Task: estimate the ML-DFT (r2SCAN) result for BiV2SbO8 (P2_1).
Answer: formation energy per atom -2.06 eV per atom

Q: What does ML-r2SCAN+rVV10 give for a neutral barium-site vacancy in KBaSb (P6_3/mmc) (Ba-rich)?
A: The formation energy E_f is 3.42 eV.